Within ML-HSE06, the Sb(Sn) defect in SnMgN2 in No. 122 (remark: further charges may be stable) is found to have a (0/1−) defect level above the top of the valence band of 2.59 eV. Within ML-HSE06, the Al(Sn) defect in SnSe2 in No. 14 (remark: further charges may be stable) is found to have a (0/1−) defect level above the top of the valence band of 0.48 eV. Within ML-r2SCAN with HSE06 band edges, the H(i) defect in BiLiO2 in No. 194 (remark: further charges may be stable) is found to have a (0/1−) defect level above the top of the valence band of 2.17 eV. The Mg(Bi) defect in V2Bi4O11 in No. 2 was studied in ML-r2SCAN with HSE06 band edges (remark: further charges may be stable), where its (0/1−) defect level above the top of the valence band equals 0.75 eV. The Bi(Ti) defect in Sn2TiO6 in No. 136 was studied in ML-r2SCAN with HSE06 band edges (remark: further charges may be stable), where its (0/1−) defect level above the top of the valence band equals 2.09 eV. Within ML-r2SCAN+rVV10 with HSE06 band edges, Mg on Al's site in CdAl2Te4 in I-4 (remark: further charges may be stable) is found to have a (0/1−) defect level above the top of the valence band of 0.27 eV. Within ML-DD-RSH-CAM, the C(As) defect in AlAs in No. 216 (remark: further charges may be stable) is found to have a (0/1−) defect level above the top of the valence band of 0.08 eV. The F(O) defect in Ni9NbSb3O15 in No. 44 was studied in ML-HSE06 (remark: further charges may be stable), where its (0/1−) defect level above the top of the valence band equals 1.32 eV. Cu on Cd's site in CuCd2AsS4 in I-42m was studied in ML-r2SCAN with HSE06 band edges (remark: further charges may be stable), where its (0/1−) defect level above the top of the valence band equals 0.31 eV. Within ML-r2SCAN with HSE06 band edges, Zn on In's site in CuInSe2 in I-42d (remark: further charges may be stable) is found to have a (0/1−) defect level above the top of the valence band of 0.02 eV. Within ML-HSE06, the V(Tl) defect in CdErTlSe3 in No. 63 (remark: further charges may be stable; 4f levels left out) is found to have a (0/1−) defect level above the top of the valence band of 0.06 eV. Within ML-r2SCAN+rVV10 with HSE06 band edges, the S(F) defect in SbOF in No. 62 (remark: further charges may be stable) is found to have a (0/1−) defect level above the top of the valence band of 1.22 eV.